Rough figures, taken from calculations and perturbed at random.

Note that the approximate r2SCAN dopant energy at the interface relative to that in bulk AlN for Sb in place of N at the interface of AlN on GaN(0001) (0.71×10¹⁴ per cm²) is about -1.9 eV.
With exchange and correlation described by approximate HSE06, the dopant energy at the interface relative to that in bulk AlN for Al- or Ga-site Zn at the AlN-on-GaN(0001) interface (2.85×10¹⁴/cm²) is about -0.20 eV.
As for As in place of Ge or Si at the interface of Si0.5Ge0.5 on Si(110) (0.6×10¹⁴ per cm²) (remark: the alloy is an ordered stand-in), the ΔE$_{seg}$ (bulk Si → interface) with approximate r2SCAN comes out at about 0.0 eV.
With the approximate HSE06 functional, the dopant energy at the interface relative to that in bulk In$_{0.5}$Ga$_{0.5}$P for Se replacing P at the interface between In$_{0.5}$Al$_{0.5}$P and the In$_{0.5}$Ga$_{0.5}$P(001) substrate (1.55×10¹⁴/cm²) works out to 0.02 eV.
The approximate r2SCAN data give the dopant energy at the interface relative to that in bulk Si$_{0.5}$Ge$_{0.5}$ for the Si$_{0.5}$Ge$_{0.5}$/Si(110) interface containing Cu interstitials (0.6×10¹⁴/cm²) (remark: the alloy is an ordered stand-in) as about -0.14 eV.
With the approximate HSE06 functional, the ΔE$_{seg}$ (bulk Ge → interface) for the Ge/Si(111) heterojunction with Mg on an interfacial Ge or Si site (1.95×10¹⁴/cm²) works out to 0.1 eV.
Question: For B_Ge or B_Si at the Si$_{0.5}$Ge$_{0.5}$/Si(110) interface (1.19×10¹⁴/cm²) (remark: the alloy is an ordered stand-in), what is the dopant energy at the interface relative to that in bulk Si$_{0.5}$Ge$_{0.5}$ in approximate HSE06? Answer: about 0.03 eV.
Density functional theory with approximate r2SCAN puts the dopant energy at the interface relative to that in bulk In$_{0.5}$Ga$_{0.5}$As for O replacing As at the interface between In$_{0.5}$Al$_{0.5}$As and the In$_{0.5}$Ga$_{0.5}$As(001) substrate (1.44×10¹⁴/cm²) at about -1.05 eV.
For Al- or Ga-site In at the Al$_{0.5}$Ga$_{0.5}$As-on-GaAs(001) interface (1.56×10¹⁴/cm²), we find the approximate HSE06 dopant energy at the interface relative to that in bulk Al$_{0.5}$Ga$_{0.5}$As to be about 0.1 eV.
For As- or P-site O at the In$_{0.5}$Ga$_{0.5}$P-on-GaAs(001) interface (1.56×10¹⁴/cm²), the dopant energy at the interface relative to that in bulk GaAs expected from approximate r2SCAN is -0.56 eV.
The approximate HSE06 value of the dopant energy at the interface relative to that in bulk GaSb for N replacing Sb at the interface between InAs and the GaSb(001) substrate (1.33×10¹⁴/cm²) is about -0.22 eV.
Within approximate r2SCAN, the dopant energy at the interface relative to that in bulk Si$_{0.75}$Ge$_{0.25}$ for B_Ge or B_Si at the Si$_{0.75}$Ge$_{0.25}$/Si(001) interface (1.69×10¹⁴/cm²) (remark: the alloy is an ordered stand-in) comes to 0.03 eV.
The ΔE$_{seg}$ (bulk Si → interface) obtained with approximate r2SCAN for the Ge/Si(001) heterojunction with F incorporated interstitially at the interface (1.69×10¹⁴/cm²) is about -0.21 eV.
Our approximate r2SCAN estimate of the dopant energy at the interface relative to that in bulk GaAs for Bi replacing As at the interface between Al$_{0.5}$Ga$_{0.5}$As and the GaAs(001) substrate (1.56×10¹⁴/cm²) is about 0.06 eV.
The table lists the approximate r2SCAN dopant energy at the interface relative to that in bulk In$_{0.5}$Al$_{0.5}$As for Al- or In-site Fe at the In$_{0.5}$Al$_{0.5}$As-on-InP(001) interface (1.43×10¹⁴/cm²) as -0.06 eV.
Within approximate HSE06, the ΔE$_{seg}$ (bulk Si → interface) for Mg in place of Si at the interface of GaP on Si(001) (1.69×10¹⁴ per cm²) comes to -1.55 eV.
Approximate HSE06 | Be_Ge or Be_Si at the Si$_{0.5}$Ge$_{0.5}$/Ge(001) heterointerface (1.55×10¹⁴/cm²) (remark: the alloy is an ordered stand-in) | ΔE$_{seg}$ (bulk Ge → interface) | about 0.13 eV
